Output of a DFT surrogate:

| crystal | space group | functional | estimated band gap [eV] |
|---|---|---|---|
| Hf8Te3As3Au2 | P63/mmc | ML-HSE | 0.00 |
| RbZrO2F | P4/mmm | ML-HSE | 4.61 |
| CuMn2Pb2VS8 | Imm2 | ML-HSE | 0.00 |
| Cs2Mg2Hg8PoS12 | P21/c | ML-HSE | 1.87 |
| ZnHf(BO3)2 | R-3c | ML-HSE | 6.42 |
| strontium tin oxide Sr2SnO4 | P42/ncm | ML-HSE | 4.58 |
| rubidium silver vanadium selenide Rb2AgVSe4 | Fddd | ML-GW (G0W0@HSE06) | 2.65 |
| Ge7H6N2O3 | P21/m | ML-HSE | 2.72 |
| thallium chromium oxide Tl2CrO6 | Aea2 | ML-HSE | 1.79 |
| copper niobium fluoride CuNbF6 | P-1 | ML-HSE | 2.08 |
| GdSc(BO3)2 | R-3 | ML-DD-r2SCANH with spin-orbit coupling | 8.20 |
| ordered Ba0.5Sr0.5LiTaSiO6 | I-4 | ML-DD-r2SCANH with spin-orbit coupling | 6.58 |
| La2CoGeO6 | R-3 | ML-HSE | 4.31 |
| cobalt calcium oxide CoCa4O8 | C2/m | ML-HSE | 1.78 |
| NbAs2O7 | P21/c | ML-HSE | 4.16 |
| Rb2Li2GeS4 | P-1 | ML-HSE | 3.86 |
| HfAs2O7 | P21/c | ML-HSE | 6.23 |
| cesium silver phosphide Cs3Ag3P2 | R-3m | ML-HSE | 1.96 |
| barium magnesium nickel fluoride Ba2Mg3NiF6 | R-3m | ML-HSE | 0.03 |
| YSbO2S | C2 | ML-G0W0 with spin-orbit coupling | 3.28 |
| Bi4Te4S3 | Amm2 | ML-HSE | 0.53 |
| Na6Ca2MgSi3S12 | Pnn2 | ML-HSE | 4.24 |
| SrYCuTe2S | Cmcm | ML-GW (G0W0@r2SCAN) | 1.42 |
| calcium yttrium aluminum oxide CaYAl3O7 | Cmm2 | ML-HSE | 6.03 |